rhombohedral MnTiO3(0001) covered by AlB2-type ThNi2(10-11) by ML-r2SCAN+rVV10 with HSE06 band edges (remark: this method failed a lab check) → Schottky barrier Φn 0.7 eV